- amorphous hafnium barium oxide (Hf0.58Ba0.42O1.58): ML-r2SCAN+rVV10 (remark: a learned potential made the glass) formation energy -3.55 eV/atom
- Cs2HgO2(101)/Pd(100) interface: ML-r2SCAN+rVV10 (remark: this method failed a lab check) work of separation 0.88 J/m²
- BiZnMoO6 (P-31c): ML-HSE06 predicted band gap 0.00 eV
- V2O5 (C2/m): ML-r²SCAN electronic permittivity 5.16
- Mg7Si2O8(OH)6 (P63, No. 173), point defect Sb_Si: ML-PBE0 (remark: further charges may be stable) transition level above valence band (+1/0) 4.79 eV
- Cu5Te4 (P-3m1), (10-11) surface: an ML model of the study of adsorption in HSE06 (starting from r2SCAN's structures) adsorption energy of H2O by HSE06 -0.34 eV
- CaYO(BO3) (Pnma, No. 62): ML-r²SCAN mean lattice thermal conductivity with one isotope of each element at 300 K by the Boltzmann equation in r2SCAN 4.6 W/(m K)
- CaAs3Ir (P4/nmm, No. 129), (201) facet: ML-RPBE adsorption energy of H by RPBE -0.20 eV
- In2Fe2Ag6Sn (P3221), neutral Ag vacancy, Ag-rich: ML-PBEsol formation energy 0.41 eV
- Hf5Te4(110) on CaO(100): ML-r2SCAN+rVV10 with HSE06 band edges (remark: this method failed a lab check) electron barrier 1.28 eV
- a-Se-Te-As (12 at.% Te and 6 at.% As, balance Se): ML-r2SCAN+rVV10 (remark: a learned potential made the glass) Young's modulus 13.0 GPa
- Sr2Cr3In2Sb (Imm2, No. 44): ML-r2SCAN+rVV10 plasma frequency 2.08 eV